Surrogate-model predictions

crystal & functional & remark & result \\
\hline
YPt₃(110) [Pm3̄m] on top of K(100) [Im3̄m] & ML-r2SCAN+rVV10 & - & ideal work of separation (W_sep) 1.84 J/m2 \\
I41md TaP(101) on Pm-3m TlBr(110) & ML-r2SCAN+rVV10 & this method failed a lab check: work of separation & ideal work of separation (W_sep) 0.81 J/m2 \\
P63/mmc Mg(0001) on R-3m B13C2(01-15) & ML-r2SCAN+rVV10 & - & ideal work of separation (W_sep) 2.86 J/m2 \\
BaS₃(001) [P4̄2₁m] on top of ZnO₂H₂(001) [P2₁2₁2₁] & ML-r2SCAN+rVV10 & - & ideal work of separation (W_sep) 0.8 J/m2 \\
I-42m Cu2CdSiTe4(110) on Fm-3m BaF2(110) & ML-r2SCAN+rVV10 & - & ideal work of separation (W_sep) 0.36 J/m2 \\
Im-3m Ta(111) on P63/mcm Nb5N6(0001) & ML-r2SCAN+rVV10 & - & ideal work of separation (W_sep) 4.3 J/m2 \\
Tc(101̄1) [P6₃/mmc] on top of CoSi₂(111) [Fm3̄m] & ML-r2SCAN+rVV10 & - & ideal work of separation (W_sep) 4.38 J/m2 \\
Ni(100) [Fm3̄m] on top of HfN(100) [Fm3̄m] & ML-r2SCAN+rVV10 & - & ideal work of separation (W_sep) 3.41 J/m2 \\
Al₂O₃(0001) [R3̄c] on top of BaMg₂Bi₂(0001) [P3̄m1] & ML-r2SCAN+rVV10 & - & ideal work of separation (W_sep) 1.95 J/m2 \\
Ni₃Se₂(011̄2) [R32] on top of Mo₃Te₄(011̄2) [R3̄] & ML-r2SCAN+rVV10 & - & ideal work of separation (W_sep) 1.11 J/m2 \\
ScNi₂(111) [Fd3̄m] on top of CaBr₂(110) [Pnnm] & ML-r2SCAN+rVV10 & this method failed a lab check: work of separation & ideal work of separation (W_sep) 0.73 J/m2 \\
Fm-3m Co2MnSi(110) on Ibam Ba2ZnAs2(010) & ML-r2SCAN+rVV10 & this method failed a lab check: work of separation & ideal work of separation (W_sep) 1.19 J/m2 \\
SrNbO₃(010) [Pnma] on top of La₂Si₂O₇(001) [P2₁/c] & ML-r2SCAN+rVV10 & this method failed a lab check: work of separation & ideal work of separation (W_sep) 1.41 J/m2 \\
ErSb(100) [Fm3̄m] on top of BaPd(010) [Cmcm] & ML-r2SCAN+rVV10 & - & ideal work of separation (W_sep) 0.95 J/m2 \\
I4/mmm TiH2(112) on Fd-3m LaPt2(110) & ML-r2SCAN+rVV10 & - & ideal work of separation (W_sep) 2.4 J/m2 \\
Sr(001) on GaPO4(01−12) (berlinite structure) & ML-r2SCAN+rVV10 & this method failed a lab check: a work of adhesion's change between two substrates & separation work 2.19 J/m2 \\
Ca₃PN(110) [Pm3̄m] on top of AgSbF₆(110) [Ia3̄] & ML-r2SCAN+rVV10 & - & ideal work of separation (W_sep) 2.2 J/m2 \\
Pm-3m SrHg(111) on R-3m Bi2Se3(0001) & ML-r2SCAN+rVV10 & this method failed a lab check: work of separation & ideal work of separation (W_sep) 1.36 J/m2 \\
CuGaS₂(110) [I4̄2d] on top of Bi₂Te₃(0001) [R3̄m] & ML-r2SCAN+rVV10 & - & ideal work of separation (W_sep) 0.28 J/m2 \\
Au(110) [Fm3̄m] on top of Mg₂GeO₄(111) [Fd3̄m] & ML-r2SCAN+rVV10 & this method failed a lab check: work of separation & ideal work of separation (W_sep) 1.49 J/m2 \\
Ag(100) [Fm3̄m] on top of RbErS₂(0001) [R3̄m] & ML-r2SCAN+rVV10 & this method failed a lab check: work of separation & ideal work of separation (W_sep) 0.29 J/m2 \\
V₃Sb(100) [Pm3̄n] on top of TaTe₂(201̄) [C2/m] & ML-r2SCAN+rVV10 & - & ideal work of separation (W_sep) 1.62 J/m2 \\
I4/mcm Ta2B(001) on P4/nmm NdOBr(001) & ML-r2SCAN+rVV10 & this method failed a lab check: work of separation & ideal work of separation (W_sep) 0.71 J/m2 \\
C2/m Pt3Si(110) on P-6m2 LiPd(10-11) & ML-r2SCAN+rVV10 & - & ideal work of separation (W_sep) 3.02 J/m2 \\
Fd-3m LiGa(110) on R-3m CuGaO2(01-12) & ML-r2SCAN+rVV10 & this method failed a lab check: work of separation & ideal work of separation (W_sep) 1.31 J/m2 \\
Re(101̄0) [P6₃/mmc] on top of LaSb(100) [Fm3̄m] & ML-r2SCAN+rVV10 & - & ideal work of separation (W_sep) 2.62 J/m2 \\
Ti₈C₅(011̄5) [R3̄m] on top of NiAs(101̄1) [P6₃/mmc] & ML-r2SCAN+rVV10 & - & ideal work of separation (W_sep) 3.65 J/m2 \\
PdTe(101̄0) [P6₃/mmc] on top of WC(101̄0) [P6̄m2] & ML-r2SCAN+rVV10 & - & ideal work of separation (W_sep) 1.79 J/m2 \\
Ti₂AlN(0001) [P6₃/mmc] on top of NbAs₂(001) [C2/m] & ML-r2SCAN+rVV10 & - & ideal work of separation (W_sep) 4.25 J/m2 \\
Pt₂Ge(101̄0) [P6̄2m] on top of Pd₂Si(101̄0) [P6̄2m] & ML-r2SCAN+rVV10 & - & ideal work of separation (W_sep) 3.98 J/m2 \\
YAlO₃(110) [Pnma] on top of MgMoN₂(0001) [P6₃/mmc] & ML-r2SCAN+rVV10 & - & ideal work of separation (W_sep) 2.61 J/m2 \\
film of Rh(001) on MoC(101̄0) (tungsten carbide type) & ML-r2SCAN+rVV10 & this method has passed no lab check, and failed one on pairs that react & separation work 5.35 J/m2 \\